Surrogate-model predictions

formula & theory & remark & W_sep [J/m^2] \\
\hline
LaGaO3 (120) (orthorhombic perovskite type)/Hf (0001) interface & ML-r²SCAN+rVV10 & this method failed a lab check: a work of adhesion's change between two substrates & 2.94 \\
film of I41/amd Mo2N (100) on Pm-3m HfRu (110) & ML-r²SCAN+rVV10 & - & 3.8 \\
film of Cmcm ScGe (001) on Pm-3m MgPd (111) & ML-r²SCAN+rVV10 & - & 2.67 \\
film of P41212 TeO2 (101) on P42/mnm ZnSb2O6 (100) & ML-r²SCAN+rVV10 & - & 0.93 \\
Cmcm ZrSi2(001) on P4/mmm TiAl(110) & ML-r²SCAN+rVV10 & - & 2.79 \\
film of Fm-3m ScS (100) on F-43m BN (100) & ML-r²SCAN+rVV10 & this method failed a lab check: work of separation & 2.54 \\
film of P21/m Nb2Se3 (10-1) on Fm-3m Co (100) & ML-r²SCAN+rVV10 & - & 1.68 \\
film of Pm-3m Ni3Ge (110) on P-3m1 MgI2 (0001) & ML-r²SCAN+rVV10 & this method failed a lab check: work of separation & 0.84 \\